RbBaCrH₆ (F-43m, cubic)
functional: ML-HSE06
ion-clamped dielectric constant: 3.16

Rb₂UI₂Cl₄ (I4/mmm, tetragonal)
functional: ML-HSE06
ion-clamped dielectric constant: 3.01

NbF3 (Cmmm)
functional: ML-r²SCAN+U and PBEsol+U
ion-clamped dielectric constant: 3.25

NdRuO₄ (P2₁/c, monoclinic)
functional: ML-PBEsol+U, on the structure from r²SCAN+U
ion-clamped dielectric constant: 10.2

Sr2UOsO7 (Imma)
functional: ML-HSE06
ion-clamped dielectric constant: 5.27

Li₆MnO₄ (P4₂/nmc, tetragonal)
functional: ML-r2SCAN
ion-clamped dielectric constant: 3.11

SrZrTeO₆ (P312, trigonal)
functional: ML-r2SCAN
ion-clamped dielectric constant: 3.39

ZnIn₄Te₇ (C2, monoclinic)
functional: ML-HSEsol
ion-clamped dielectric constant: 8.5

ZnGa₂SiAs₄ (I-42m, tetragonal)
functional: ML-r2SCAN
ion-clamped dielectric constant: 11.1

Ca₄RuO₆ (R-3c, rhombohedral)
functional: ML-HSE06
ion-clamped dielectric constant: 4.13

SrCaMgC₃O₉ (Cc, monoclinic)
functional: ML-r2SCAN
electronic part of the relative permittivity at the r²SCAN level: 2.66

BiCrWO₆ (P4₂nm, tetragonal)
functional: ML-HSE06
ion-clamped dielectric constant: 5.97